# Properties predicted by machine learning for materials that may not exist

tetragonal La3V10Si3Mo3O25 [#82] was studied in ML-r2SCAN+U and HSE06, where its ε(0) equals 15.0.
Within ML-r2SCAN+U, with HSE06's ε∞, orthorhombic Y2CaO4 [#62] is found to have an ε(0) of 23.6.
Within ML-r2SCAN, rhombohedral ordered MgSn0.5Ge0.5S3O12 [#146] is found to have an ε(0) of 6.15.
Fr3Be2CdH9 [I4/mcm] was studied in ML-r2SCAN, where its ε(0) equals 7.9.